Estimated by a model fitted to DFT

At the surrogate r2SCAN+rVV10 level, trigonal Ti$_3$O (0001) deposited on orthorhombic YGe (010) shows a work of separation of 3.22 J/m².
At the surrogate r2SCAN+rVV10 level, trigonal ZrTe$_2$ (0001) deposited on hexagonal Zr (0001) shows a work of separation of 1.9 J/m².
At the surrogate r2SCAN+rVV10 level, P4/mbm Ta3B2(110) on P213 PtAl(100) shows a work of separation of 3.82 J/m².
According to surrogate r2SCAN+rVV10, cubic LiGa (110) deposited on cubic CaF$_2$ (110) (remark: this method failed a lab check: work of separation) has a work of separation of 0.77 J/m².
According to surrogate r2SCAN+rVV10, cubic ZnSe (111)B deposited on cubic Na$_2$O (111) has a work of separation of 1.18 J/m².
At the surrogate r2SCAN+rVV10 level, cubic Pd (111) deposited on hexagonal PtSb (10$\bar{1}$1) shows a work of separation of 2.8 J/m².
At the surrogate r2SCAN+rVV10 level, cubic TmTl (111) deposited on cubic BN (111)B (remark: this method failed a lab check: work of separation) shows a work of separation of 3.05 J/m².
According to surrogate r2SCAN+rVV10, Ga(010) on Li2SiO3(100) (lithium metasilicate structure) (remark: this method failed a lab check: a work of adhesion's change between two substrates) has a work of separation of 0.28 J/m².
According to surrogate r2SCAN+rVV10, P-6m2 WN(10-10) on I222 Ag2BaSnSe4(010) (remark: this method failed a lab check: work of separation) has a work of separation of 0.4 J/m².
According to surrogate r2SCAN+rVV10, orthorhombic HfSi (210) deposited on cubic Nb$_3$Pt (100) has a work of separation of 4.22 J/m².
According to surrogate r2SCAN+rVV10, Pm-3m KHgF3(110) on P3121 BeF2(10-11) has a work of separation of 1.2 J/m².
According to surrogate r2SCAN+rVV10, trigonal SrMg$_2$Sb$_2$ (0001) deposited on trigonal Mg$_3$Sb$_2$ (01$\bar{1}$1) has a work of separation of 0.61 J/m².
At the surrogate r2SCAN+rVV10 level, SnSe (100) (Pnma) deposited on orthorhombic SrIn$_2$O$_4$ (100) shows a work of separation of 1.16 J/m².
According to surrogate r2SCAN+rVV10, hexagonal YSi$_2$ (11$\bar{2}$0) deposited on tetragonal Ba$_2$PbO$_4$ (112) (remark: this method failed a lab check: work of separation) has a work of separation of 2.42 J/m².
At the surrogate r2SCAN+rVV10 level, orthorhombic TaNi$_3$ (001) deposited on orthorhombic Ru$_2$Si (001) shows a work of separation of 5.15 J/m².
According to surrogate r2SCAN+rVV10, orthorhombic TiSi (001) deposited on orthorhombic YGe (010) has a work of separation of 2.06 J/m².
At the surrogate r2SCAN+rVV10 level, hexagonal AuSn (0001) deposited on orthorhombic SrCaSn (001) (remark: this method failed a lab check: work of separation) shows a work of separation of 2.02 J/m².
According to surrogate r2SCAN+rVV10, Cmcm ScGe(001) on Cmcm YGe3(010) has a work of separation of 1.93 J/m².
According to surrogate r2SCAN+rVV10, Cmcm YGe(111) on P63/mmc InGaO3(0001) (remark: this method failed a lab check: work of separation) has a work of separation of 2.09 J/m².
According to surrogate r2SCAN+rVV10, orthorhombic NiSb$_2$ (110) deposited on tetragonal ZnSnAs$_2$ (110) (remark: this method failed a lab check: work of separation) has a work of separation of 1.29 J/m².
At the surrogate r2SCAN+rVV10 level, orthorhombic NbB (010) deposited on cubic YMg (100) shows a work of separation of 2.79 J/m².
According to surrogate r2SCAN+rVV10, trigonal BeF$_2$ (10$\bar{1}$1) deposited on cubic LuNiSb (110) has a work of separation of 1.2 J/m².
At the surrogate r2SCAN+rVV10 level, cubic C (110) deposited on monoclinic BiO$_2$ (111) shows a work of separation of 2.84 J/m².
At the surrogate r2SCAN+rVV10 level, cubic SrTl (110) deposited on cubic CuI (110) (remark: this method failed a lab check: work of separation) shows a work of separation of 1.1 J/m².
According to surrogate r2SCAN+rVV10, orthorhombic HfSi (110) deposited on W (100) (Pm$\bar{3}$n) has a work of separation of 4.71 J/m².
At the surrogate r2SCAN+rVV10 level, cubic ThGe (100) deposited on cubic SrMg (110) shows a work of separation of 1.36 J/m².
According to surrogate r2SCAN+rVV10, tetragonal CoSn$_2$ (101) deposited on trigonal CaZn$_2$As$_2$ (10$\bar{1}$1) (remark: this method failed a lab check: work of separation) has a work of separation of 0.6 J/m².
According to surrogate r2SCAN+rVV10, tetragonal Ir$_3$Si (001) deposited on cubic Nb$_3$Ge (100) has a work of separation of 5.46 J/m².
At the surrogate r2SCAN+rVV10 level, cubic Co$_2$FeAl (100) deposited on hexagonal NbB$_2$ (0001) shows a work of separation of 5.69 J/m².
According to surrogate r2SCAN+rVV10, tetragonal Zr$_3$Te (110) deposited on cubic YbPd (110) has a work of separation of 2.79 J/m².
At the surrogate r2SCAN+rVV10 level, cubic MgIn$_2$S$_4$ (100) deposited on tetragonal Ba$_2$OTe (001) shows a work of separation of 0.57 J/m².
At the surrogate r2SCAN+rVV10 level, cubic Sc$_3$InN (110) deposited on tetragonal SnO$_2$ (101) (remark: this method failed a lab check: work of separation) shows a work of separation of 4 J/m².